Crystal & Symmetry & System & Functional & Remark & Formation energy with Fermi level at valence band top (charge 0) [eV] \\
\hline
monoclinic SnCdCu$_{2}$Se$_{3}$S & Cm, #8 & substitutional Nb on the Cd site, growth conditions giving the lowest defect formation energy & ML-r2SCAN with HSE06 band edges & further charges may be stable & 2.07 \\